Estimates for ideal, clean interfaces

With surrogate r²SCAN+rVV10, we obtain for the hexagonal GaN(101̄0)/orthorhombic K₂Se₃(110) interface a work of separation of 0.6 J/m².

Calculations on the hexagonal TlInS₂(101̄2)/orthorhombic MoO₃(100) interface with surrogate r²SCAN+rVV10 yield a work of separation of 0.3 J/m².

With surrogate r²SCAN+rVV10, we obtain for the CsCl-type ErMg(110)/cubic NaCl(110) interface (remark: this method failed a lab check: work of separation) a work of separation of 0.8 J/m².

With surrogate r²SCAN+rVV10, we obtain for the face-centered cubic Rh(100)/orthorhombic PdSi(111) interface a work of separation of 4.9 J/m².

With surrogate r²SCAN+rVV10, we obtain for the tetragonal CoPt(001)/body-centered cubic Ta(110) interface a work of separation of 6 J/m².

With surrogate r²SCAN+rVV10, we obtain for F-43m BAs(111)B on Pnnm FeAs2(010) a work of separation of 1.3 J/m².

With surrogate r²SCAN+rVV10, we obtain for the inverse perovskite Ti₃AlN(100)/monoclinic SrBi₂O₄(100) interface (remark: this method failed a lab check: work of separation) a work of separation of 0.7 J/m².

Calculations on the monoclinic TaAs₂(101̄)/tetragonal BPO₄(100) interface with surrogate r²SCAN+rVV10 (remark: this method failed a lab check: work of separation) yield a work of separation of 0.2 J/m².